Estimates for ideal, clean interfaces

estimated r²SCAN+rVV10 predicts that tetragonal Sr₂ZnN₂(110) with a trigonal CaMg₂As₂(10-11) overlayer has an ideal work of separation of 0.87 J/m2.

estimated r²SCAN+rVV10 predicts that cubic ScSe(100) with a D0a TaNi₃(010) overlayer has an ideal work of separation of 2.56 J/m2.

estimated r²SCAN+rVV10 gives Im-3m Nb(111) on Pm-3m Ti3InN(111) an ideal work of separation of 3.58 J/m2.

estimated r²SCAN+rVV10 gives trigonal AgScSe₂(10-14) with a tetragonal K₂HgO₂(001) overlayer an ideal work of separation of 0.27 J/m2.

estimated r²SCAN+rVV10 predicts that cubic RuAl(100) with a cubic LaPb₃(100) overlayer has an ideal work of separation of 3.56 J/m2.

estimated r²SCAN+rVV10 predicts that R-3 La4Ti3O12(01-12) on R-3m MgB9N(0001) has an ideal work of separation of 1.95 J/m2.

estimated r²SCAN+rVV10 gives fcc Co(110) with a tetragonal Nb₅Ge₃(211) overlayer an ideal work of separation of 4.06 J/m2.

estimated r²SCAN+rVV10 predicts that Al₃Sc(111) on Mg-terminated MgB₂(0001) (aluminium diboride type) (remark: this method has passed no lab check, and failed one on pairs that react) has an ideal work of separation of 2.04 J/m2.

estimated r²SCAN+rVV10 gives Na(110) on BaO-terminated BaZrO₃(001) (cubic perovskite type) (remark: this method failed a lab check: a work of adhesion's change between two substrates) an ideal work of separation of 0.42 J/m2.

estimated r²SCAN+rVV10 predicts that Fm-3m Au(100) on P-62m CaAgP(10-10) (remark: this method failed a lab check: work of separation) has an ideal work of separation of 2.14 J/m2.

estimated r²SCAN+rVV10 gives Mg(0001) on ZrO₂(001) (tetragonal zirconia structure) (remark: this method failed a lab check: a work of adhesion's change between two substrates) an ideal work of separation of 0.98 J/m2.

estimated r²SCAN+rVV10 predicts that tetragonal TiAl(101) with a cubic Sc₃InN(110) overlayer has an ideal work of separation of 2.06 J/m2.

estimated r²SCAN+rVV10 predicts that cubic CsH(100) with an emplectite BiCuS₂(001) overlayer has an ideal work of separation of 0.39 J/m2.

estimated r²SCAN+rVV10 gives I4/mcm Hf2Si(001) on R-3m KErTe2(10-14) (remark: this method failed a lab check: work of separation) an ideal work of separation of 1.64 J/m2.

estimated r²SCAN+rVV10 predicts that orthorhombic Y₃Ge₅(010) with a cubic V₃Si(111) overlayer has an ideal work of separation of 3.16 J/m2.

estimated r²SCAN+rVV10 gives P63/mmc Hf(0001) on R-3m Ba2NF(10-14) (remark: this method failed a lab check: work of separation) an ideal work of separation of 1.68 J/m2.